Compound	Space group	Functional	Remark	Result
PdMn3Cr8F48	No. 2	ML-r2SCAN+U+rVV10	-	G 25.1 GPa
Y3Ag4Mg4	No. 71	ML-r2SCAN	-	bulk modulus B 62 GPa
Rb2MoS4	No. 62	ML-r2SCAN and r2SCAN+rVV10	-	high-frequency dielectric constant ε_∞ 4.35
non-crystalline GeZrBaOx (Ge:Zr:Ba = 47:46:7)	-	ML-r2SCAN+rVV10	a learned potential made the glass	material density 4.84 g/cm^3
Ca2Mn10CuP2O18	No. 14	ML-r2SCAN+U and HSE06	-	high-frequency dielectric constant ε_∞ 3.84
non-crystalline AlSiYOx (Al:Si:Y = 51:33:16)	-	ML-HSE06	a learned potential made the glass	estimated E_g including tail states 5.58 eV
Ga3NbSeS3(11-20)	No. 160	ML-r2SCAN	-	surface energy 0.74 J m-2
VPd2–diamond(110) interface	-	ML-r2SCAN with HSE06 band edges	this method failed a lab check	Schottky barrier Φ_n 4.16 eV